Learned estimates of DFT results (not first-principles results)

With ML-DFT (r2SCAN), we obtain for monoclinic Au₃Ir₂Zn₄ (space group C2/m) a L* value of 80.6.
With ML-DFT (r2SCAN), we obtain for Sr2RhAu3 (space group R-3m) a L* value of 80.7.
With ML-DFT (r2SCAN), we obtain for orthorhombic Ca₂CdRu₂ (space group Immm) a L* value of 77.9.
With ML-DFT (r2SCAN), we obtain for monoclinic Ca₃CuMn₃ (space group C2/m) a L* value of 78.6.